These calculated values have been blurred a little, so none is exact

Formula & System & Theory & Association energy for Lu_Hf(0) + Y_Hf(0) → Lu_Hf–Y_Hf(0) [eV] \\
\hline
monoclinic HfO2 & Y substituting for Hf paired with the Lu_Hf substitutional defect at nearest-neighbour distance & approximate HSE06 & 1.24 \\